Estimates from a network trained on simulations (not simulated directly).

interface of β-Al0.25In0.5Ga1.25O3 with β-In0.25Ga1.75O3 on β-Al0.25Ga1.75O3(−201); an ML model of a dielectric-dependent hybrid with spin–orbit coupling (remark: this method failed a lab check); band offset VBM(β-Al0.25In0.5Ga1.25O3) − VBM(β-In0.25Ga1.75O3): 0.24 eV
interface of β-In0.25Ga1.75O3 with β-Al0.25In0.25Ga1.5O3 on β-Al0.25Ga1.75O3(001); an ML model of a dielectric-dependent hybrid with spin–orbit coupling (remark: this method failed a lab check); band offset VBM(β-In0.25Ga1.75O3) − VBM(β-Al0.25In0.25Ga1.5O3): -0.01 eV
interface of β-AlGaO3 with β-Ga2O3 on β-Al0.25In0.25Ga1.5O3(−201); an ML model of a dielectric-dependent hybrid with spin–orbit coupling (remark: this method failed a lab check); band offset VBM(β-AlGaO3) − VBM(β-Ga2O3): -0.15 eV
interface of β-Al0.75In0.25GaO3 with β-Al1.25Ga0.75O3 on β-Al1.5In0.25Ga0.25O3(−201); an ML model of a dielectric-dependent hybrid with spin–orbit coupling (remark: this method failed a lab check); band offset VBM(β-Al0.75In0.25GaO3) − VBM(β-Al1.25Ga0.75O3): 0.41 eV
interface of NaSbO3 with PbHfO3 on CaTiO3(001); an ML model of a dielectric-dependent hybrid with spin–orbit coupling (remark: this method failed a lab check); band offset VBM(NaSbO3) − VBM(PbHfO3): -1.94 eV
interface of KNbO3 with BaSn0.25Ti0.75O3 on LaScO3(001); an ML model of a dielectric-dependent hybrid with spin–orbit coupling (remark: this method failed a lab check); band offset VBM(KNbO3) − VBM(BaSn0.25Ti0.75O3): 0.22 eV
β-Al0.5In0.25Ga1.25O3/β-Al0.75In0.25GaO3 on β-In0.5Ga1.5O3(010); an ML model of a dielectric-dependent hybrid with spin–orbit coupling (remark: this method failed a lab check); band offset VBM(β-Al0.5In0.25Ga1.25O3) − VBM(β-Al0.75In0.25GaO3): 0.08 eV
interface of NaNbO3 with SrTiO3 on GdScO3(001); an ML model of a dielectric-dependent hybrid with spin–orbit coupling (remark: this method failed a lab check); band offset VBM(NaNbO3) − VBM(SrTiO3): -0.22 eV